Estimates from a network trained on simulations for known or invented materials (not simulated directly).

barium fluoride (110)/gallium arsenide (110) interface, fit 3 by ML-r2SCAN+rVV10 with HSE06 band edges -> conduction-band edge of BaF2 above that of GaAs 2.14 eV
Si0.59Ca0.41O0.746N0.563 glass by ML-r2SCAN+rVV10 (remark: a learned potential made the glass) -> average bond length 2.077 Å
aluminum (111) bonded to Hf-ended orthorhombic perovskite-structured strontium hafnate (101) by ML-r2SCAN+rVV10 (remark: this method failed a lab check) -> work of adhesion (limited to the metal's work of cohesion) 1.20 J/m2
silver thiophosphate (010)/strontium oxide (100) interface by ML-r2SCAN+rVV10 with HSE06 band edges -> conduction-band edge of Ag3PS4 above that of SrO -2.59 eV